Estimates, from a fitted model

Each compound, then its ML-estimated highest optical phonon frequency [cm⁻¹]
Sr2CaPN 380
Rb2Y2Zr3O10 760
ErSn3F15 690
Mn3Ga0.96P0.04N0.89 570
Li2Br6Pt 300
RbMnCl2.85Br0.15 280
CaYb2NiO5 680
Ta2CrCoO9 980